Task: estimate the ML model of the study of a defect (r2SCAN, against HSE06's band edges) result for O replacing F (O_F) in pyrite-type magnesium difluoride (remark: further charges may be stable).
Answer: defect formation energy (DFE) with EF at the center of the band gap, under defect-favoring growth conditions 1.66 eV

Task: estimate the ML model of the study of a defect (r2SCAN, against HSE06's band edges) result for Mg in an interstitial position (Mg_i) in InY3O6 [R-3] (remark: further charges may be stable).
Answer: defect formation energy (DFE) with EF at the center of the band gap, under defect-favoring growth conditions 1.86 eV

Task: estimate the ML model of the study of a defect (r2SCAN, against HSE06's band edges) result for Ga replacing Ge (Ga_Ge) in In4GeS4 [Pa-3] (remark: further charges may be stable).
Answer: defect formation energy (DFE) with EF at the center of the band gap, under defect-favoring growth conditions 0.92 eV

Task: estimate the ML-r2SCAN with HSE06 band edges result for O replacing Se (O_Se) in Sc2Se3 (scandium sesquiselenide) [C2/m] (in the growth limit that most favours this defect) (remark: further charges may be stable).
Answer: defect formation energy with EF halfway between the VBM and CBM 0.90 eV

Q: What does ML-r2SCAN+rVV10 with HSE06 band edges give for Zn on Er's site in Er2MgSe4 [Fd-3m] (in the growth that favours it most) (remark: further charges may be stable)?
A: The defect formation energy with EF halfway between the VBM and CBM is 1.10 eV.

Task: estimate the ML-r2SCAN with HSE06 band edges result for H in an interstitial position (H_i) in VTl3Se4 [Pnma] (in the growth limit that most favours this defect) (remark: further charges may be stable).
Answer: defect formation energy with EF halfway between the VBM and CBM 1.28 eV

Q: What does ML-r2SCAN with HSE06 band edges give for Ce on Bi's site in Bi14Mo5O36 [C2] (in the growth that favours it most) (remark: further charges may be stable)?
A: The defect formation energy with EF halfway between the VBM and CBM is 0.28 eV.

Q: What does an ML model of the study of a defect (r2SCAN+rVV10, against HSE06's band edges) give for B in an interstitial position (B_i) in MgHgSe2 [P-4m2] (remark: further charges may be stable)?
A: The defect formation energy (DFE) with EF at the center of the band gap, under defect-favoring growth conditions is 1.87 eV.

Task: estimate the ML-r2SCAN with HSE06 band edges result for Al replacing Mg (Al_Mg) in MnMg5O6 [C2/m] (in the growth limit that most favours this defect) (remark: further charges may be stable).
Answer: defect formation energy with EF halfway between the VBM and CBM 0.73 eV

Task: estimate the ML-r2SCAN+rVV10 with HSE06 band edges result for In on As's site in In4As3P [P-43m] (in the growth that favours it most) (remark: further charges may be stable).
Answer: defect formation energy with EF halfway between the VBM and CBM 1.78 eV

Q: What does ML-r2SCAN with HSE06 band edges give for Li replacing Sr (Li_Sr) in ZnSrPF [P4/nmm] (in the growth limit that most favours this defect) (remark: further charges may be stable)?
A: The defect formation energy with EF halfway between the VBM and CBM is 0.73 eV.

Q: What does ML-r2SCAN with HSE06 band edges give for N replacing O (N_O) in AlScYLaO6 [P42/n] (in the growth limit that most favours this defect) (remark: further charges may be stable)?
A: The defect formation energy with EF halfway between the VBM and CBM is 1.32 eV.